Please note that all values here are machine-learned estimates of the indicated method's results, not actual calculations or measurements. Some random noise has been added.

The short answer is that the ML-estimated r2SCAN segregation energy per atom (most stable interface position minus a position inside the semiconductor) for an interstitial boron atom at the boundary between SiGe(001) and a film of ScTaO4 (remark: an idealized interface; a learned potential made the glass) is -2.12 eV.
Using ML-estimated r2SCAN, we find that the relaxed separation energy per unit area for the Ca(001)/ScB2(10-11) (aluminium diboride structure) boundary decorated with phosphorus at an areal density of 8.8 nm^-2 (remark: not checked against measurements) is 0.8 J m⁻².
For the C_O–S_O complex in antiferrodistortive SrTiO₃, the ML-estimated HSE06 binding energy Eb (positive if bound) for neutral defects is 1.16 eV.
Modelling a substitutional Na atom adjacent to a substitutional Na atom (Na_Ge–Na_Ge) in diamond-cubic germanium with ML-estimated HSE06, one finds that the binding energy (positive if they attract) (between neutral defects) is 2.57 eV.
If ML-estimated r2SCAN is used for an interstitial ruthenium atom located at the Si(111)/ZrGe boundary (remark: an idealized interface), the resulting segregation energy (energy change on moving the dopant from inside the semiconductor to its most stable interface site) is -2.7 eV.
As for the W/Si(110) heterointerface hosting a single manganese interstitial (remark: an idealized interface), the interface segregation energy (lowest-energy interface site minus semiconductor bulk site) with ML-estimated r2SCAN comes out at about -1.90 eV.
The predicted binding energy (separated minus paired, all defects neutral) for the nearest-neighbour pair of a single hydrogen atom replacing Se and an adsorbed sodium atom in monolayer MoSe2, using ML-estimated HSE06, is about 1.9 eV.
